## hexagonal cobalt (P6_3/mmc, #194), dilute Pd solute
ML-DFT-r2SCAN results
enthalpy of solution from the pure element: 0.40 eV

## tetragonal bismuth (I4_1/amd, #141), dilute Ga solute
ML-DFT-r2SCAN results
enthalpy of solution from the pure element: 0.37 eV